Output of a DFT surrogate for materials that may not exist.

ML-r2SCAN+rVV10 gives SrSe [P63/mmc] an electron effective mass m* of 0.5 m0. ML-r2SCAN+rVV10 gives P21/c SrNb2O6(010) on P42/mnm RuO2(100) (remark: this method failed a lab check) a work per unit area to separate the interface into two free surfaces of 1.4 J m-2. ML-r2SCAN meta-GGA gives the (101) surface of NiPd6Ga2 [Fmmm] a work function φ of 4.7 eV. ML-r2SCAN+rVV10 with HSE06 band edges predicts that Pd(111) on GaN(11−20) (wurtzite structure) has an n-type Schottky barrier of 1.6 eV. an ML model of a dielectric-dependent hybrid with spin–orbit coupling predicts that Sr₀.₅Pb₀.₅Hf₀.₅Ge₀.₅O₃/KTaO₃, coherently strained to (001)-oriented KTaO₃ (remark: this method failed a lab check) has a CBO (KTaO₃ − Sr₀.₅Pb₀.₅Hf₀.₅Ge₀.₅O₃) of -1.3 eV. ML-r2SCAN+rVV10 gives the rock salt-type LiCl (001)/Cd (0001) interface (remark: this method failed a lab check) a reversible work per unit area to separate the interface into two free surfaces of 0.3 J m-2. ML-r2SCAN meta-GGA gives the (101̄0) surface of Zr₅Si₄ [P6₃/mcm] a work function φ of 4.5 eV. ML-r2SCAN meta-GGA predicts that the (0001) surface of HfZr3Se8 [R-3m] (from the bulk band edges) has an IP of 5.9 eV. ML-HSE06 hybrid DFT predicts that a Tb atom occupying a Ca lattice site in triclinic CaGe₂O₅ (remark: further charges may be stable; 4f levels left out) has a transition level ε(0/+) measured from the VBM of 4.6 eV. ML-PBEsol with spin–orbit coupling predicts that Pd₆Ga₉Hf₆Y [Fm3̄m] has an electrical resistivity at 300 K of 110 μΩ·cm. ML-HSE06 hybrid DFT predicts that GaCsAs [Fmmm] has an estimated electronic band gap of 0.7 eV. ML-r2SCAN+rVV10 predicts that Ca₃Cs₂Br₈ [C2/m] has an effective mass of holes of 8 m0.